Zn$_{7}$La [P-6m2] | ML-DFT (r2SCAN) | volumetric mass density: 7.18 g/cm3
Al3Zn13Ge9Pt39 [P2/m] | ML-DFT (r2SCAN) | predicted E$_{gap}$ with SO coupling: 0.00 eV